Machine-learning estimates for possibly hypothetical materials:

cubic CrOs3 [Pm-3m] by ML-r2SCAN (remark: without LO-TO splitting) -> ω_max(Γ) 211 cm⁻¹
LaPdCuAl2 [P4/nmm] by ML-r2SCAN -> estimated bandgap energy 0.00 eV